Machine-learning estimates, not calculations

surrogate HSE06 gives a single O atom replacing N in the first coordination shell of a single Cl interstitial in hexagonal BN (remark: shallow levels aren't counted) a thermodynamic charge transition level (+1/0) from the valence band of 1.47 eV.